Estimated by a model fitted to DFT

A defect pair of substitutional Sn on the Zr site and the Cl interstitial in baddeleyite (ZrO2) was studied in ML-HSE06 hybrid DFT, where its pair binding energy for neutral defects (energy released on pairing) equals 0.23 eV.